| Compound | Space group | Case | Functional | Remark | Result |
|---|---|---|---|---|---|
| B3 beryllium telluride | - | substitutional oxygen on the tellurium site (OTe), under the most favorable growth conditions for the defect | ML-r2SCAN with HSE06 band edges | further charges may be stable | formation energy with the Fermi level at midgap 3.24 eV |
| trigonal SrMg2As2 | P-3m1 | interstitial hydrogen atom (H(i)), under the most favorable growth conditions for the defect | ML-r2SCAN+rVV10 with HSE06 band edges | further charges may be stable | formation energy with the Fermi level at midgap 1.66 eV |
| cubic MgCd3S4 | P-43m | cadmium self-interstitial (Cd(i)), under the most favorable growth conditions for the defect | ML-r2SCAN with HSE06 band edges | further charges may be stable | formation energy with the Fermi level at midgap 0.97 eV |
| orthorhombic tungstia | Pbcn | substitutional nitrogen on the oxygen site (NO), under the most favorable growth conditions for the defect | ML-r2SCAN with HSE06 band edges | further charges may be stable | formation energy with the Fermi level at midgap 3.03 eV |
| trigonal MgZrAs2Se6 | P-3m1 | substitutional carbon on the arsenic site (CAs), under the most favorable growth conditions for the defect | ML-r2SCAN+rVV10 with HSE06 band edges | further charges may be stable | formation energy with the Fermi level at midgap 2.29 eV |
| monoclinic bismuth scandium oxide | - | substitutional germanium on the oxygen site (GeO), under the most favorable growth conditions for the defect | ML-r2SCAN with HSE06 band edges | further charges may be stable | formation energy with the Fermi level at midgap 4.19 eV |
| BaBeUN3 | P21/m | N vacancy, in the growth that favours it most | ML-r2SCAN with HSE06 band edges | further charges may be stable | formation energy with the Fermi level at midgap 0.46 eV |
| triclinic La2ScCrSe6 | P-1 | lanthanum-on-selenium antisite (LaSe), under the most favorable growth conditions for the defect | ML-r2SCAN with HSE06 band edges | further charges may be stable | formation energy with the Fermi level at midgap 3.67 eV |
| SrGa2O4 | P21/c | interstitial H, in the growth that favours it most | ML-r2SCAN with HSE06 band edges | further charges may be stable | formation energy with the Fermi level at midgap 0.11 eV |
| Sr4Bi2O | I4/mmm | Mn on Bi's site, in the growth that favours it most | ML-r2SCAN+rVV10 with HSE06 band edges | further charges may be stable | formation energy with the Fermi level at midgap 1.47 eV |
| orthorhombic Cd2Al4Sn5O18 | Cccm | oxygen vacancy (VO), under the most favorable growth conditions for the defect | ML-r2SCAN with HSE06 band edges | further charges may be stable | formation energy with the Fermi level at midgap 0.73 eV |
| tetragonal K2Na4Be2O5 | P42/mnm | substitutional magnesium on the beryllium site (MgBe), under the most favorable growth conditions for the defect | ML-r2SCAN with HSE06 band edges | further charges may be stable | formation energy with the Fermi level at midgap 0.68 eV |
| monoclinic SrSi7N10 | Pc | interstitial hydrogen atom (H(i)), under the most favorable growth conditions for the defect | ML-r2SCAN with HSE06 band edges | further charges may be stable | formation energy with the Fermi level at midgap 1.24 eV |
| monoclinic NaCuAl2S4 | Pc | sulfur-on-aluminum antisite (SAl), under the most favorable growth conditions for the defect | ML-r2SCAN+rVV10 with HSE06 band edges | further charges may be stable | formation energy with the Fermi level at midgap 1.97 eV |
| orthorhombic YIn3O6 | Pcca | oxygen vacancy (VO) | an ML model of the study of a defect (r2SCAN, against HSE06's band edges) | further charges may be stable | E_form (mid-gap Fermi level, growth conditions favoring the defect) -0.97 eV |
| hexagonal Ca2SeS | P-6m2 | substitutional samarium on the calcium site (SmCa) | an ML model of the study of a defect (r2SCAN, against HSE06's band edges, with one trapped carrier's self-interaction removed) | further charges may be stable | E_form (mid-gap Fermi level, growth conditions favoring the defect) -0.77 eV |
| Mg3ZnO4 | Pmmm | Li on Mg's site, in the growth that favours it most | ML-r2SCAN with HSE06 band edges | further charges may be stable | formation energy with the Fermi level at midgap -0.60 eV |
| orthorhombic Al2Te2S | Imm2 | sulfur vacancy (VS), under the most favorable growth conditions for the defect | ML-r2SCAN with HSE06 band edges | further charges may be stable | formation energy with the Fermi level at midgap 1.38 eV |
| tetragonal MgGa2GeN4 | I-42m | interstitial ruthenium atom (Ru(i)), under the most favorable growth conditions for the defect | ML-r2SCAN with HSE06 band edges | further charges may be stable | formation energy with the Fermi level at midgap 6.67 eV |
| orthorhombic NaCuTiS3 | Pnma | substitutional manganese on the copper site (MnCu), under the most favorable growth conditions for the defect | ML-r2SCAN with HSE06 band edges | further charges may be stable | formation energy with the Fermi level at midgap 0.25 eV |
| cubic CaHg3Te4 | P-43m | interstitial hydrogen atom (H(i)), under the most favorable growth conditions for the defect | ML-r2SCAN+rVV10 with HSE06 band edges | further charges may be stable | formation energy with the Fermi level at midgap 1.19 eV |
| orthorhombic Ca4AlGeN5 | Pna21 | substitutional sulfur on the nitrogen site (SN) | an ML model of the study of a defect (r2SCAN+rVV10, against HSE06's band edges) | further charges may be stable | E_form (mid-gap Fermi level, growth conditions favoring the defect) 2.06 eV |
| Cu3PSe4 | Pmn21 | Nd on Cu's site, in the growth that favours it most | ML-r2SCAN with HSE06 band edges | further charges may be stable | formation energy with the Fermi level at midgap 3.03 eV |
| SiC | F-43m | B on Si's site | an ML model of the study of a defect (r2SCAN, against HSE06's band edges, with one trapped carrier's self-interaction removed) | further charges may be stable | E_form (mid-gap Fermi level, growth conditions favoring the defect) 1.89 eV |
| L21 Fe2TiSi | - | substitutional antimony on the silicon site (SbSi), under the most favorable growth conditions for the defect | ML-r2SCAN with HSE06 band edges | further charges may be stable | formation energy with the Fermi level at midgap 1.64 eV |
| monoclinic InGa2AlO6 | C2/c | interstitial hydrogen atom (H(i)) | an ML model of the study of a defect (r2SCAN, against HSE06's band edges) | further charges may be stable | E_form (mid-gap Fermi level, growth conditions favoring the defect) 0.07 eV |
| orthorhombic Ba6Sr2TiGe3O16 | Pnma | germanium-on-barium antisite (GeBa), under the most favorable growth conditions for the defect | ML-r2SCAN with HSE06 band edges | further charges may be stable | formation energy with the Fermi level at midgap 1.85 eV |
| monoclinic Sr2VN3 | C2/c | substitutional silicon on the vanadium site (Si(V)), under the most favorable growth conditions for the defect | ML-r2SCAN with HSE06 band edges | further charges may be stable | formation energy with the Fermi level at midgap 0.28 eV |
| InSe | P63/mmc | interstitial O | an ML model of the study of a defect (r2SCAN+rVV10, against HSE06's band edges) | further charges may be stable | E_form (mid-gap Fermi level, growth conditions favoring the defect) 1.32 eV |
| orthorhombic LiZn(CrO3)(OH) | Pmn21 | hydrogen vacancy (VH), under the most favorable growth conditions for the defect | ML-r2SCAN with HSE06 band edges | further charges may be stable | formation energy with the Fermi level at midgap 1.31 eV |
| trigonal Na2BaTe2 | P-3m1 | substitutional phosphorus on the tellurium site (PTe) | an ML model of the study of a defect (r2SCAN, against HSE06's band edges) | further charges may be stable | E_form (mid-gap Fermi level, growth conditions favoring the defect) 0.87 eV |
| InSb2S4Cl | C2/m | Dy incorporated on the In sublattice, at the chemical potential limit most favorable to the defect | ML-r2SCAN+rVV10 with HSE06 band edges | further charges may be stable | formation energy with the Fermi level at midgap 0.62 eV |